Estimates, from a fitted model

Columns: ML-estimated dielectric constant; ML-estimated elastic modulus E [gigapascals]; ML-estimated Debye temperature θ_D [K]; ML-estimated ΔH_f [eV/atom]
Ho2Mg2O5 is 16.1 217 490 -3.54
Ba7Sc6C2O19 is 18.8 128 390 -3.36
CeTaSnO6 is 25.0 180 420 -3.00
Ca4In6O13 is 14.4 161 440 -2.40
Nd3Ta4V3O22 is 22.0 123 370 -3.10
Cd2C is 18.6 112 290 0.58
KV0.8Ta0.2Te3 is 15.1 20.4 130 -0.63
CaICl is 6.5 22.5 170 -2.30
Ca3MgPtS6 is 12.7 79 320 -1.67
KSb0.23Nb0.77O3 [Pbcm] is 25.5 92 380 -2.54
PbTi0.31Sn0.69O3 is 367 133 320 -1.89
KSnSe2 is 16.9 44.5 190 -0.85
Nb0.85Ta0.15O2F is 51 102 350 -3.04
Sr2HoTaO6 is 24.8 199 430 -3.50
Sr3MnTa2O9 is 31.2 185 410 -3.18
CaNdMgNbO6 is 22.9 200 510 -3.35